At the ML-r²SCAN level, amorphous SiO2/HfO2 with an oxide layer of 75% Yb and 25% Pm (remark: a learned potential made the glass; this method failed a lab check; the HfO2 is largely crystalline) shows a threshold shift of -0.340 V.
According to ML-r²SCAN+rVV10, the (112) surface of orthorhombic FrGe2Se6 [C222] has a surface energy of 0.26 J/m2.
At the ML-r²SCAN level, ZrO2 covered by W3Si (remark: a learned potential made the glass; this method failed a lab check) shows an effective work function of 4.11 eV.
At the ML-r²SCAN+rVV10 level, tetragonal AlCrO4F [P-4m2] shows an estimated band gap of 2.41 eV.